None of the values below was calculated or measured; each is a machine-learned estimate of what the named method would yield. Some random noise has been added.

In ML-predicted r2SCAN+rVV10, the relaxed separation work associated with Pb(001) on Pd2Si(10-11) with 0.57 ML of Si between them (remark: this method has passed no lab check, and failed one on pairs that react) is 1.3 J/m2.
The dopant segregation energy (best interface site relative to the semiconductor interior, negative if the interface is preferred) for one Sn atom in place of a host Si atom at the plane of contact between GdSi and Si(110) (remark: an idealized interface), according to ML-predicted r²SCAN, is -0.8 eV.
ML-predicted r²SCAN relaxed adhesion energy (work per area to split the interface, minimized over which surface keeps the impurity) for the Nb(110)/NaCl(110) junction incorporating 3.8 atoms of O per square nanometre (remark: not checked against measurements): about 0.5 J/m2.
System: substitutional Re on the Ge site paired with a F interstitial in zinc blende SiGe (an ordered alloy); functional: ML-predicted HSE; binding energy for neutral pair from neutral constituents (> 0 is attractive): 1.01 eV.
Property: interfacial segregation energy; system: TiGe2 on Ge(111) with substitutional Ga on the Ge site at the interface (remark: an idealized interface); ML-predicted r²SCAN value: -0.7 eV.
For a film of Ru(0001) on quartz-structured GeO2(0001) with a sheet density of 6.0e14 B atoms per cm² at the interface (remark: this method failed a lab check: a work of adhesion's change between two substrates), we find the ML-predicted r2SCAN+rVV10 interfacial work of separation (both surfaces relaxed, impurity retained by the one that binds it more strongly) to be 2.2 J/m2.
Entry for a single Se atom replacing Ge at the junction of Ag and Ge(110) (remark: an idealized interface): ML-predicted r²SCAN best-site segregation energy (interface minus semiconductor interior) = about -2.5 eV.
